Rough figures, taken from calculations and perturbed at random.

For the valence offset (film less substrate) of the F-43m TaRuSb(110)/F-43m CdSe(110) interface, approximate r2SCAN+rVV10 with HSE06 band edges yields 1.81 eV.
According to approximate r2SCAN+rVV10 with HSE06 band edges, the conduction offset (film less substrate) for P4/nmm PrOBr(001) on Imma Zn2SnO4(010) [spinel (110)] (remark: 4f levels left out) equals 1.4 eV.
What does approximate r²SCAN give for the segregation energy (from the interior of In0.5Ga0.5As) of substitutional Zn on the Al, Ga or In site at the In₀.₅Al₀.₅As/In₀.₅Ga₀.₅As(001) heterointerface (0.72×10¹⁴/cm²)? about 0.04 eV.
In approximate HSE, the migration barrier (in all three dimensions) associated with the germanium–vacancy pair moving on the indium sublattice in zinc-blende InP (-2 charge state) is about 2.85 eV.
The value we adopt for the approximate HSE06 + SOC segregation energy from the bulk of the As-on-Si defect in atomic layer 5 (site 1, next to 4 Si atoms) of the Si/amorphous Pt₀.₅₀Si₀.₅₀ junction, sample 3 is -0.99 eV.
The approximate r²SCAN segregation energy (from the interior of Si) for Be incorporated on Ge or Si sites at the boundary between the Ge layer and the underlying Si(001) (0.84×10¹⁴/cm²) is -1.1 eV.
What does approximate r²SCAN give for the migration barrier (in all three dimensions) of Mg migration by the interstitial mechanism in SiC (F-43m, 3C, charge +2)? 2.5 eV.
The approximate dielectric-dependent hybrid + SOC value of the electron barrier from the first layer into the second for the PbTiO₃/K₀.₅Ag₀.₅Ta₀.₅Sb₀.₅O₃ heterojunction, pseudomorphic on GdScO₃(001) (remark: this method failed a lab check: barrier for electrons) is 0.95 eV.
Modelling diffusion of interstitial gallium in bulk 2H-WSe₂ (+1 charge state) (remark: r2SCAN's barrier changed by -0.13 eV from the smaller supercell to the larger, so it may not be converged in the cell's size) with approximate HSE, one finds that the migration barrier (within the (0 0 1) plane) is about 1.65 eV.
With the approximate r2SCAN+rVV10 with HSE06 band edges functional, the hole barrier from the lower sheet into the upper for Mo₀.₂₅W₀.₇₅Se₂/ZrSe₂ bilayer (remark: this method failed a lab check: barrier for holes) works out to -0.1 eV.
The approximate HSE06 + SOC prediction for the electron barrier from the first layer into the second of the In₀.₈₁₂₅Al₀.₁₈₇₅As₀.₂₅P₀.₇₅/InAlAs (In content 56.25%) heterojunction, pseudomorphic on InP(001) is about 0.2 eV.
